ML-r2SCAN+rVV10 predicts that BeAl$_{4}$P$_{2}$Se$_{4}$S$_{8}$ in P2/m has a hole mass of 1.39 m_e.
ML-r2SCAN+rVV10 with HSE06 band edges predicts that P21/c La2SiO5(100) on C2/m Lu2Si2O7(010) has a valence offset (film less substrate) of 0.09 eV.
ML-r2SCAN with HSE06 band edges predicts that the ZrB$_{2}$/AlGaAs$_{2}$(001) metal-semiconductor junction (remark: this method failed a lab check) has an electron barrier of 0.76 eV.
ML-RPBE predicts that the (11-3) facet of ZrNi$_{3}$Si$_{2}$ in C2/m has an adsorption energy of Cl by RPBE of -1.54 eV.
ML-GW (G₀W₀@r2SCAN) gives Cd$_{2}$Te$_{3}$O$_{8}$ in C2/c an estimated band gap of 5.31 eV.
ML-r2SCAN+rVV10 with HSE06 band edges predicts that I4/mcm Ta5Ge3(110) on F-43m BeTe(110) (remark: this method failed a lab check) has an electron barrier of 1.25 eV.
ML-r2SCAN+rVV10 predicts that Sn(100) on CaWO$_{4}$(001) (remark: this method failed a lab check) has a work of separation of 0.32 J/m².
ML-r2SCAN+rVV10 predicts that Mg$_{6}$SnSe$_{8}$ in Fm-3m has a hole mass of 0.98 m_e.
ML-DFT (r2SCAN) predicts that the TaAl$_{3}$/SiGe(100) metal-semiconductor junction has an interface energy of 1.22 J/m².
an ML model of the study of adsorption in HSE06 (starting from r2SCAN's structures) gives the (11-20) facet of GaYO$_{3}$ in R3c an adsorption energy of F by HSE06 of 0.43 eV.
ML-DFT (r2SCAN) gives largely disordered LaMo/amorphous Al$_{2}$O$_{3}$, with 2 interfacial O atoms per nm² (remark: a learned potential made the glass; this method failed a lab check) an effective work function of 3.05 eV.
ML-r2SCAN+U and HSE06 predicts that CaCrAs$_{2}$O$_{7}$ in P-1 has a static permittivity of 9.4.